Learned estimates of DFT results for materials that may not exist (not calculations)

Zn(10-10)/monolayer HfSe2 was studied in ML-r2SCAN+rVV10 with HSE06 band edges (remark: this method failed a lab check), where its φBn equals 0.2 eV.

Within ML-DFT (r2SCAN), Ni3PdPt (#12) is found to have a ρ(300 K) of 5 μΩ-cm.